Task: estimate the ML-DFT (r2SCAN) result for W2GaSi3 [P4mm].
Answer: figure of merit ρλ along the optimal transport axis 15 ×10⁻¹⁶ Ω m²

Q: What does ML-DFT (r2SCAN) give for Zn2Ho(BO3)2Br [P21/m]?
A: The ionic contribution to the dielectric constant is 7.

Task: estimate the ML-DFT (r2SCAN) result for monoclinic In4SiPS2 [P2/m, no. 10].
Answer: spectral reflectance R(λ) at 650 nm 42 %

Q: What does ML-DFT (r2SCAN) give for tetragonal CaLuAg6 [I-42m, no. 121]?
A: The Re ε_r at 633 nm wavelength is -12.

Q: What does ML-r2SCAN+rVV10 give for glassy Zr0.58Hf0.2Y0.19Ti0.03Ox (remark: a learned potential made the glass)?
A: The ⟨CN_cation⟩ is 6.5.

Task: estimate the ML-DFT (r2SCAN) result for rhombohedral Ga4Al [R-3, no. 148].
Answer: Debye characteristic temperature 173 K

Q: What does ML-DFT (r2SCAN) give for monoclinic CaTiFeNi3Mo3 [C2/c, no. 15]?
A: The spectral reflectance R(λ) at 650 nm is 58 %.

Q: What does ML-hybrid DFT (HSE06) give for rhombohedral HfO2F2 [R-3m, no. 166]?
A: The reflectance in the transparent region below the gap is 0.052.

Q: What does ML-r2SCAN+rVV10 give for GdTaO4 (001) on top of hexagonal MoS2 (0001)?
A: The interfacial dipole is 0.1 eV.

Task: estimate the ML-r2SCAN+rVV10 shifted to the HSE06 gap result for triclinic C14B14N12O6Cu [P-1, no. 2].
Answer: absorption coefficient at 589 nm from direct transitions 0 per μm

Q: What does ML-hybrid DFT (HSE06) give for rhombohedral Sr3Re2O9 [R-3m, no. 166]?
A: The largest atomic magnetic moment is 0.4 μ_B.

Q: What does ML-r2SCAN+rVV10 give for the interface between Ga (010) and Ni2Si (101) (Co2Si type) (remark: this method failed a lab check)?
A: The contact angle is 10 deg.

Q: What does ML-hybrid DFT (HSE06) give for Ru(Zn) in tetragonal BaZnPF [P4/nmm, no. 129] (remark: further charges may be stable)?
A: The trap depth E_c − E_t (1-/0) is 0.1 eV.

Task: estimate the ML-DFT (r2SCAN) result for YPt9Al2 [P4/mmm].
Answer: figure of merit ρλ along the optimal transport axis 12 ×10⁻¹⁶ Ω m²

Task: estimate the ML-DFT (r2SCAN) result for orthorhombic TlZrPtGa [Amm2, no. 38].
Answer: ε_2^inter(1.5 eV) 28

Task: estimate the ML-DFT (r2SCAN) result for HfRhPdGa [I-4m2].
Answer: elastic constant C66 128 GPa